Estimates, from a fitted model

For each compound: ML-estimated average volume per atom [Å³]; ML-estimated thermal conductivity λ [W/(m K)]; ML-estimated formation energy [eV/atom]; ML-estimated polycrystalline bulk modulus [GPa]; ML-estimated Debye temperature [kelvin]
N5Bi3H, 15.30 3.72 0.37 67 222
Ti5InGa3TePd, 17.28 2.81 -0.58 114 325
FeH3NBr3, 17.95 1.69 -0.59 16.8 186
EuBr6O10, 17.89 1.82 -0.56 25.9 194
Cs3Ta2Se11, 32.7 0.62 -0.88 14.7 129
CsZn4BP2S11, 22.2 1.13 -0.79 33.4 272
Rb6GaSb3, 40.9 0.59 -0.54 17.0 134
K2ZnS2O6, 15.25 1.58 -1.83 36.6 339
DyGe2Ru2, 17.44 21.4 -0.68 134 295
CsZr6YI14, 35.7 0.66 -1.22 21.8 144
C6H15As2OB3, 10.54 2.70 -0.23 9.0 259
RbAlI4, 44.8 0.462 -1.17 9.1 101
Ta5.4V0.6S, 16.93 2.07 -0.34 217 263
rhombohedral K4Ir2Ge3O12 (R-3c), 14.66 2.24 -1.70 66 305
orthorhombic TlAlCl4 (Pnna), 29.9 0.61 -1.64 12.9 139
RuH5C7Br2O2, 14.11 2.25 -0.23 9.8 202